Machine-learning estimates, not calculations

Task: estimate the ML-HSE06 result for a Hf_O substitution paired with substitutional Y on the Hf sublattice in monoclinic HfO2 (remark: shallow levels aren't counted).
Answer: depth of the -2/-3 level below the CBM 0.19 eV